Estimated by a model fitted to DFT

crystal & symmetry & case & functional & remark & result \\
\hline
baddeleyite-type hafnium oxide & - & defect pair of O-site N and a Hf vacancy & estimated HSE06 & shallow levels aren't counted & transition level above valence band (+1/-2) 2.68 eV \\
MoS2 & P63/mmc & vanadium migration by the interstitial mechanism, bulk 2H, charge +3 & estimated r2SCAN & - & migration barrier 1.29 eV \\
ZnO & P63mc & Pd migration by the interstitial mechanism, wurtzite, charge +2 & estimated r2SCAN & - & migration barrier 0.93 eV \\
4H-silicon carbide & - & defect pair of Si-site S and a F interstitial defect & ML-HSE06 & shallow levels aren't counted & transition level above valence band (0/-1) 2.63 eV \\
bixbyite indium oxide & - & defect pair of O-site Br and interstitial O & ML-estimated HSE06 & - & binding energy (positive if they attract) (Br_O(+1) + O_i(-2) → Br_O–O_i(-1)) 1.31 eV \\
silicon & - & defect pair of Pd on a lattice site and a Fe interstitial defect & ML-HSE06 & - & binding energy (positive if they attract) (Pd_Si(0) + Fe_i(0) → Pd_Si–Fe_i(0)) 0.98 eV \\
aluminum nitride & - & defect pair of Al-site Ti and a Co interstitial defect & estimated HSE06 & - & binding energy (positive if they attract) (Fermi level at the valence band's top) -1.32 eV \\
sinoite (disilicon dinitride oxide) & - & defect pair of Si-site Fe and a Cl interstitial defect & estimated HSE06 & - & binding energy (positive if they attract) (Fe_Si(-1) + Cl_i(0) → Fe_Si–Cl_i(-1)) 1.03 eV \\